Estimates, from a fitted model

ML-estimated optical dielectric constant
HfCdSe$_{3}$: 8
V$_{4}$SiS$_{8}$: 11
Sr$_{3}$O$_{4}$: 3.4
Bi2CoS4: 12
Zn2Ru3O8: 7.7
Al$_{0.64}$In$_{0.1248}$C$_{0.0052}$Ga$_{0.23}$N: 4.5
CdSb$_{2}$Se$_{4}$: 12
Cd$_{2}$Si: 17
SbS$_{2}$: 11
TcF4: 2.8
Cd3N2: 10
CuHf$_{3}$Gd$_{2}$S$_{10}$: 7.7
Cr$_{2}$TiCaN$_{2}$O$_{11}$: 3.9
Mo$_{2}$CrKSe$_{6}$: 10
F-43m SnBi4S8: 12